# A fitted model's guesses for real and hypothetical materials

| compound | theory | remark | conduction band offset (CBO, Ti0.6Y0.4O1.8 relative to GaSb) [eV] |
|---|---|---|---|
| a-Ti0.6Y0.4O1.8/gallium antimonide | ML-r2SCAN with hybrid band edges | a learned potential made the glass; this method failed a lab check | 1.27 |